# ML estimates (not first-principles results)

Task: estimate the ML-r2SCAN+rVV10 result for CoAs2S6 (space group P-1).
Answer: atomisation energy per atom 3.40 eV/atom

Q: What does ML-r2SCAN+rVV10 give for Eu21Tm7TeO3F7 (space group Cmc21) (remark: 4f moments left out)?
A: The transport spin polarisation is -11 %.

Q: What does ML-r²SCAN give for Mg2Au5Be (space group Pbam)?
A: The reflectivity (550 nm) is 76.1 %.

Q: What does ML-r²SCAN give for NaLi2PS4 (space group I-42m)?
A: The valence-band density-of-states effective mass is 2.39 mₑ.

Task: estimate the ML-r²SCAN result for GeTeSe4 (space group P21/c).
Answer: Debye temperature TD 145 K

Q: What does ML-r2SCAN with spin–orbit coupling give for CuAlTeSe (space group I212121)?
A: The linear spin-splitting coefficient for holes is 0.1075 eV Å.

Q: What does ML-r²SCAN give for Ba6RhAg3 (space group P21/c)?
A: The ΔHf (incl. SOC) is -0.21 eV/atom.

Task: estimate the ML-r²SCAN result for CaLaAl4Pt2 (space group F-43m).
Answer: elastic modulus (E) 110 GPa